Properties predicted by machine learning for possibly hypothetical materials

Task: estimate the ML-r2SCAN+U result for SrCoNb2O8 [I4/mmm].
Answer: crystallographic density Dx 5.07 g/cc